Machine-learning estimates, not calculations

| Formula | Symmetry | Case | Method | Result |
|---|---|---|---|---|
| wurtzite GaN | P63mc, No. 186 | Cl–N complex (Cl_{i}–N_{i}) | ML-predicted DFT-HSE06 | binding energy (> 0 is attractive) for (Cl_{i}–N_{i})⁰ from Cl_{i}⁰ + N_{i}⁰ 1.7 eV |
| zinc blende InP | - | Si–Li complex (Si_{In}–Li_{i}) | surrogate DFT-HSE06 | binding energy (> 0 is attractive) for neutral pair from neutral constituents -0.4 eV |
| 4H-SiC | - | F–S complex (FSi–SC) | ML-estimated DFT-HSE06 | binding energy (> 0 is attractive) for (F_{Si}–S_{C})⁻¹ from F_{Si}⁻¹ + S_{C}⁰ 4.79 eV |
| hexagonal La2O3 | P-3m1 | Al on La's site next to Se on O's site | surrogate DFT-HSE06 | binding energy (> 0 is attractive) for (Al_{La}–Se_{O})⁺² from Al_{La}⁰ + Se_{O}⁺² 1.22 eV |
| β-Ga2O3 | - | C–Co complex (C_{i}–Co_{i}) | estimated DFT-HSE06 | binding energy (> 0 is attractive) for Fermi level in the middle of the gap -0.8 eV |
| zinc blende Si0.5Ge0.5 | F-43m, No. 216 | Pd–Pt complex (PdSi–PtSi), an ordered alloy | ML-estimated DFT-HSE06 | binding energy (> 0 is attractive) for (Pd_{Si}–Pt_{Si})⁰ from Pd_{Si}⁰ + Pt_{Si}⁰ 0.34 eV |
| theta-Al2O3 | C2/m, No. 12 | Sn–Ti complex (SnAl–TiAl) | ML-DFT-HSE06 | binding energy (> 0 is attractive) for (Sn_{Al}–Ti_{Al})⁻¹ from Sn_{Al}⁻¹ + Ti_{Al}⁰ 0.38 eV |
| monoclinic ZrO2 | - | Ge–W complex (GeZr–WZr) | ML-predicted DFT-HSE06 | binding energy (> 0 is attractive) for (Ge_{Zr}–W_{Zr})⁺¹ from Ge_{Zr}⁰ + W_{Zr}⁺¹ 0.25 eV |
| α-quartz GeO2 | P3121 | C on O's site next to a vacancy of Ge | ML-predicted DFT-HSE06 | binding energy (> 0 is attractive) for (C_{O}–V_{Ge})⁺² from C_{O}⁺² + V_{Ge}⁰ 7.46 eV |
| m-HfO2 | - | Nb–Cu complex (Nb_{Hf}–Cu_{i}) | estimated DFT-HSE06 | binding energy (> 0 is attractive) for (Nb_{Hf}–Cu_{i})⁺³ from Nb_{Hf}⁺¹ + Cu_{i}⁺² -0.32 eV |
| hafnon (HfSiO4) | - | As–Si complex (AsSi–SiHf) | ML-estimated DFT-HSE06 | binding energy (> 0 is attractive) for Fermi level in the middle of the gap 0.41 eV |
| cubic diamond (C) | - | Fe at an interstitial site neighboring vanadium at an interstitial site | surrogate DFT-HSE06 | binding energy (> 0 is attractive) for Fermi level at the valence band maximum -1.28 eV |
| zinc-blende GaAs | F-43m | Te on As's site next to interstitial vanadium (V, which isn't a vacancy) | ML-estimated DFT-HSE06 | binding energy (> 0 is attractive) for neutral pair from neutral constituents 0.23 eV |
| diamond-cubic Ge | - | Al–Zn complex (AlGe–ZnGe) | ML-DFT-HSE06 | binding energy (> 0 is attractive) for Fermi level in the middle of the gap -0.78 eV |
| wurtzite BeO | - | C–Cl complex (C_{Be}–Cl_{i}) | estimated DFT-HSE06 | binding energy (> 0 is attractive) for (C_{Be}–Cl_{i})⁺² from C_{Be}⁺² + Cl_{i}⁰ 1.72 eV |
| diamond cubic Si | - | Au–Ni complex (Au_{Si}–Ni_{i}) | ML-estimated DFT-HSE06 | binding energy (> 0 is attractive) for (Au_{Si}–Ni_{i})⁰ from Au_{Si}⁰ + Ni_{i}⁰ 0.64 eV |
| 2H-AlN | - | As–Li complex (AsN–LiAl) | ML-estimated DFT-HSE06 | binding energy (> 0 is attractive) for (As_{N}–Li_{Al})⁰ from As_{N}⁺¹ + Li_{Al}⁻¹ 2.79 eV |
| β-Si3N4 | - | C–Zn complex (CN–ZnSi) | estimated DFT-HSE06 | binding energy (> 0 is attractive) for (C_{N}–Zn_{Si})⁺¹ from C_{N}⁺¹ + Zn_{Si}⁰ 1.95 eV |
| h-BN | P63/mmc | Al on B's site next to P on B's site | ML-predicted DFT-HSE06 | binding energy (> 0 is attractive) for (Al_{B}–P_{B})⁺² from Al_{B}⁰ + P_{B}⁺² 0.33 eV |
| bixbyite In2O3 | - | S–O complex (S_{O}–O_{i}) | ML-predicted DFT-HSE06 | binding energy (> 0 is attractive) for (S_{O}–O_{i})⁺² from S_{O}⁺² + O_{i}⁰ 1.98 eV |
| alpha-quartz SiO2 | P3221, No. 154 | C–Ca complex (CO–CaSi) | estimated DFT-HSE06 | binding energy (> 0 is attractive) for (C_{O}–Ca_{Si})⁻² from C_{O}⁰ + Ca_{Si}⁻² -0.07 eV |
| ordered Hf0.5Zr0.5O2 | Pc, No. 7 | P–Y complex (PHf–YZr), an ordered alloy | estimated DFT-HSE06 | binding energy (> 0 is attractive) for (P_{Hf}–Y_{Zr})⁻² from P_{Hf}⁻¹ + Y_{Zr}⁻¹ 0.11 eV |
| InGaZnO4 | P2/m, No. 10 | K–Sc complex (KGa–ScGa), an ordered alloy | ML-estimated DFT-HSE06 | binding energy (> 0 is attractive) for Fermi level in the middle of the gap 0.05 eV |
| sphalerite-type CdTe | - | Ga–Mn complex (Ga_{Cd}–Mn_{i}) | estimated DFT-HSE06 | binding energy (> 0 is attractive) for Fermi level at the valence band maximum -0.55 eV |